Estimated by a model fitted to DFT

According to ML-estimated r2SCAN+rVV10, an Au (111)/Hf2S (0001) junction has an ideal work of separation (W_sep) of 3.95 J/m^2.

According to ML-estimated r2SCAN+rVV10, a NiAs (10-11)/Sb2S3 (100) junction (remark: this method failed a lab check: work of separation) has an ideal work of separation (W_sep) of 0.75 J/m^2.

According to ML-estimated r2SCAN+rVV10, a VN (100)/Ag2SeO4 (011) junction (remark: this method failed a lab check: work of separation) has an ideal work of separation (W_sep) of 1.03 J/m^2.

According to ML-estimated r2SCAN+rVV10, an Ac (100)/WO3 (001) junction (remark: this method failed a lab check: work of separation) has an ideal work of separation (W_sep) of 3.25 J/m^2.

At the ML-estimated r2SCAN+rVV10 level, Pm-3m BaZrO3(110) on F-43m TiPtGe(110) shows an ideal work of separation (W_sep) of 2.48 J/m^2.

At the ML-estimated r2SCAN+rVV10 level, a BaSb2O6 (10-11)/Cu3NbS4 (110) junction shows an ideal work of separation (W_sep) of 0.74 J/m^2.

At the ML-estimated r2SCAN+rVV10 level, I4/mmm ZrH2(101) on P63mc GaN(11-20) (remark: this method failed a lab check: work of separation) shows an ideal work of separation (W_sep) of 1.82 J/m^2.

According to ML-estimated r2SCAN+rVV10, P6/mmm NbAu2(10-10) on P-3m1 Mg3Sb2(01-11) (remark: this method failed a lab check: work of separation) has an ideal work of separation (W_sep) of 2.05 J/m^2.